Surrogate-model predictions

ML-estimated HSE06 hybrid DFT predicts that N on O's site next to W on Zr's site in monoclinic ZrO2 (P21/c) has a pairing energy (neutral pair from neutral constituents, energy released on pairing) of 2.73 eV.